The N–O antisite pair in triclinic C2H5RbN3O4PS (P-1) (charge: 0) was studied in ML-r2SCAN+rVV10, where its antisite pair formation energy (nearby sites) equals 0.7 eV.
C10H24S2AgO6 (C2) was studied in ML-r2SCAN+rVV10, where its average electron effective mass equals 4 m0.
a-Al0.47Sn0.44Zr0.09O0.706N0.706 was studied in ML-r2SCAN+rVV10 (remark: a learned potential made the glass), where its formation energy relative to the pure elements equals -1.7 eV atom⁻¹.
A dilute H solute in Sc (P63/mmc) was studied in ML-DFT (r2SCAN), where its impurity solution energy relative to its pure element equals -0.7 eV.
Within ML-hybrid DFT (HSE06), Mn at the Mg position (Mn(Mg)) in cubic ordered Mg0.25Cd0.75Te (P-43m) (remark: further charges may be stable) is found to have a (0/+) level relative to the valence band maximum of 0.0 eV.
Ta3La on amorphous ZrO2 was studied in ML-DFT (r2SCAN) (remark: a learned potential made the glass), where its rigid work of separation equals 2.9 J m-2.
Within ML-DFT (r2SCAN), the (10-1) surface of CuAuMg4 (P21/m) is found to have a surface energy σ of 0.9 J m-2.
kagome-staircase Ni3V2O8 was studied in ML-r2SCAN+U and HSE06, where its electronic dielectric constant equals 4.7.
TaAs2(100) (C2/m) on top of GdNbO4(22-1) (C2/c) was studied in ML-r2SCAN+rVV10 with HSE06 band edges (remark: this method failed a lab check; 4f levels left out), where its Schottky barrier height for electrons equals 1.4 eV.
Within ML-r2SCAN+rVV10, orthorhombic Sr4TePt2 (Cmcm) is found to have an elastic shear modulus of 18 GPa.
Within ML-DFT (r2SCAN), Fe in Co at 600 K is found to have a segregation free energy at grain boundaries (ΔF_seg) of -0.2 eV.
Within ML-DFT (r2SCAN), Sr2Sc4Ga3Ni4Pd (R-3m) is found to have an incompressibility of 70 GPa.
a-(Sc2O3)0.852(MgO)0.148 was studied in an ML model of a learned potential, where its ρ_mass equals 3.8 g cm⁻³.
Within ML-RPBE, the orthorhombic PdRhPb (101) surface (Cmcm) is found to have a RPBE E_ad(CH3) of 1.0 eV.
tetragonal Au2MgGaTe4 (I-4) was studied in ML-r2SCAN+rVV10, where its incompressibility equals 52 GPa.
Within ML-DFT (r2SCAN), orthorhombic Ti7Cd8SiN16 (Imma) is found to have an electronic dielectric constant of 10.